Machine-learning estimates, not calculations

| compound | symmetry | case | theory | result |
|---|---|---|---|---|
| rutile germanium dioxide | - | Ge vacancy defect next to a Be dopant on a Ge site | ML-estimated HSE | E_b for (Be(Ge)-Vac(Ge))^- from Be(Ge)^- + Vac(Ge)^0 (positive means attraction) 1.21 eV |
| zinc-blende SiGe | F-43m | Ag on Si's site next to interstitial Na, an ordered alloy | estimated HSE | E_b for E_F at midgap (positive means attraction) 0.67 eV |
| 4H-SiC | P63mc | Ge on Si's site next to Mg on C's site | ML-estimated HSE | E_b for (Ge(Si)-Mg(C))^2- from Ge(Si)^0 + Mg(C)^2- (positive means attraction) 0.01 eV |
| monoclinic zirconia | - | Si dopant on a Zr site next to a Ga dopant on an O site | ML-HSE | E_b for E_F at the CBM (positive means attraction) 0.94 eV |
| monoclinic hafnium oxide | - | interstitial N atom next to a La dopant on a Hf site | ML-estimated HSE | E_b for (La(Hf)-N(i))^2- from La(Hf)^- + N(i)^- (positive means attraction) 0.16 eV |
| wurtzite ZnO | P63mc | K on Zn's site next to a vacancy of Zn | estimated HSE | E_b for neutral pair from neutral constituents (positive means attraction) 2.29 eV |
| MgO | Fm-3m | Al on Mg's site next to interstitial Na | ML-predicted HSE | E_b for E_F at the CBM (positive means attraction) 0.06 eV |
| alpha-gallium nitride | - | Mo dopant on a Ga site next to an As dopant on a N site | estimated HSE | E_b for (As(N)-Mo(Ga))^3+ from As(N)^0 + Mo(Ga)^3+ (positive means attraction) 0.36 eV |
| ordered Hf0.5Zr0.5O2 | Pc, monoclinic | Te dopant on an O site next to a Ba dopant on a Zr site, modeled as an ordered alloy | ML-HSE | E_b for (Ba(Zr)-Te(O))^4+ from Ba(Zr)^0 + Te(O)^4+ (positive means attraction) 2.97 eV |
| h-boron nitride | - | Re dopant on a B site next to a Nb dopant on a B site | surrogate HSE | E_b for (Nb(B)-Re(B))^2+ from Nb(B)^+ + Re(B)^+ (positive means attraction) 0.61 eV |
| α-quartz SiO2 | P3221 | interstitial Cu next to interstitial N | surrogate HSE | E_b for (Cu(i)-N(i))^+ from Cu(i)^+ + N(i)^0 (positive means attraction) 1.2 eV |
| zincblende gallium phosphide | - | Zr dopant on a Ga site next to a Be dopant on a Ga site | ML-predicted HSE | E_b for (Be(Ga)-Zr(Ga))^- from Be(Ga)^- + Zr(Ga)^0 (positive means attraction) 0.15 eV |